Estimates, from a fitted model

Columns: ML-estimated energy gap [eV]; ML-estimated elastic modulus [GPa]; ML-estimated melting point [K]; ML-estimated bulk modulus B [GPa]
Ga0.75In0.25P = 2.21 119 1450 82
Cu3LiO6Pb2 = 1.30 79 1203 65
Ca₀.₃₉Sm₁.₆₁CoO₄ = 2.30 177 1993 153
SbTe₀.₈Y₀.₂Ir = 0.53 173 1755 130
CuIn₀.₉₈Zn₀.₀₂Te₂ = 0.99 52 1067 42.2
RbPbI0.32Br2.68 = 2.44 19.0 739 15.3
HgICl = 3.11 16.2 518 13.3
Rb₅Te₃ = 1.46 20.4 1030 16.1
Ti3Al3HS11 = 1.23 61 1073 40.4
K2Y2Si3O10 = 6.54 104 1707 76
Zn₀.₆₆Hg₀.₃₄Se = 1.19 61 1351 59
Ce0.69Nd0.31O1.9 = 3.17 202 2670 176
InTe0.98Se0.02 = 0.35 39.7 951 30.3
Rb₁.₈Cs₀.₂GeB₄O₉ = 5.41 68 1145 43.2
Al₃PO₇ = 8.57 234 1879 172
Al₂Ir₄Si₄Sr [I-42m] = 0.40 212 1927 176
In₀.₈₉Ga₀.₁₁As = 0.49 74 1146 60
Cu0.5Cs1.5HgGeTe4 = 0.87 24.9 851 19.7
NaGeAsSe₄ = 1.91 25.4 716 19.4
YTlO₂ [R-3m] = 2.65 104 1706 90
SiFe₀.₁₅B₂.₈₅ [Imma] = 1.81 351 1723 170
RbCaVO4 = 3.71 68 1558 51
Pb₀.₉₅Sn₀.₀₅Cl₂ = 4.22 26.7 738 32.0
Ga0.99Ge0.01S = 2.55 52 1253 32.0
PbSe₀.₉₈S₀.₀₂ = 0.23 67 1330 52
BaMg0.5Be1.5N2 = 2.48 143 1662 96
RbLi5Te3 = 2.97 35.4 1182 22.0
Ga₀.₀₅Al₀.₉₅Sb = 1.58 75 1214 57
Mg2In2Te5 = 1.65 36.3 1077 28.4
KFe2F7 = 3.74 71 1058 48.4
La1.2Bi0.8Se3 = 0.58 70 1553 56
Tl₂TiBr₆ [Fm-3m] = 1.73 23.3 758 18.5